Rough figures, taken from calculations and perturbed at random.

Our approximate r2SCAN+rVV10 with HSE06 band edges estimate of the conduction offset (film less substrate) for a film of trigonal Ba3MgNb2O9(0001) on orthorhombic ScAlN2(100) [wurtzite (11-20)] is about -0.6 eV.
For a film of orthorhombic BiInO3(010) on cubic CdS(110), the conduction offset (film less substrate) expected from approximate r2SCAN+rVV10 with HSE06 band edges is about 1.10 eV.
What does approximate r2SCAN+rVV10 with HSE06 band edges give for the conduction offset (film less substrate) of a film of cubic SrS(100) on monoclinic GeS2(001)? about 1.36 eV.
For a film of cubic SnTe(100) on tetragonal GeO2(100), the approximate r2SCAN+rVV10 with HSE06 band edges conduction offset (film less substrate) is 0.6 eV.
The entry for a film of hexagonal Sr3GaN3(0001) on rhombohedral Cs2O(0001) records the approximate r2SCAN+rVV10 with HSE06 band edges conduction offset (film less substrate) as -1.18 eV.
Result for C2/c Ta2O5(100) on Pnma GeS(100), approximate r2SCAN+rVV10 with HSE06 band edges level, conduction offset (film less substrate): about -0.62 eV.
The approximate r2SCAN+rVV10 with HSE06 band edges number for the conduction offset (film less substrate) of P4/nmm PbBrF(001) on Pn-3m Cu2O(110) is -1.49 eV.
In approximate r2SCAN+rVV10 with HSE06 band edges, the conduction offset (film less substrate) associated with a film of cubic Cs2TeCl6(111) on hexagonal MoTe2(0001) is about 0.43 eV.
Estimated conduction offset (film less substrate) for a film of cubic Xe(111) on rhombohedral YOF(0001) (approximate r2SCAN+rVV10 with HSE06 band edges): -0.36 eV.
This section concerns P2/c GdTaO4(11-1) on Pn-3m SiC2N4(100) (remark: 4f levels left out), whose conduction offset (film less substrate) in approximate r2SCAN+rVV10 with HSE06 band edges is -0.9 eV.
The approximate r2SCAN+rVV10 with HSE06 band edges conduction offset (film less substrate) for a film of orthorhombic LaYO3(110) on trigonal Cs2PtC2(10-10) is about 2.5 eV.
We consider a film of rhombohedral AgInO2(11-20) on cubic Li2O(111), for which the approximate r2SCAN+rVV10 with HSE06 band edges conduction offset (film less substrate) is about -4.7 eV.
